Estimates, from a fitted model

# ML-estimated band gap [eV]; ML-estimated melting point [K]
Sn₀.₃₅Te₀.₂Pb₀.₈Se₀.₆₅: 0.23 1000
DyZr4B6S7N2: 1.5 1900
Sr3NaO4: 4.9 2100
FeAsSe₀.₇₅S₀.₂₅: 0.28 1400
Cl6 Fe1 Na1 Rb2: 2.2 780
Na₀.₅Ge₀.₉₆Pt₀.₀₄Ba₁.₇₅O₄: 3.9 1800
YWN3: 2.0 1900
SnB₁.₈₄Al₀.₁₆O₃F₂: 4.9 970
Sr₀.₀₂La₁.₉₈CuO₄: 1.9 2000
Cu₂.₉₆Ba₀.₀₄CsO₀.₃₉₆: 1.8 1000
Bi6 Br1 Cu3 Se10: 0.58 940
CsLuZnSnO5: 3.8 1700
Ag₀.₂₅Li₀.₇₅Br: 4.3 700
Ag1 As1 O4 Zn1: 3.0 1100
Be1 Ce1 Rb1 Se3: 2.4 1500
La2 Ni2 O5: 2.1 2000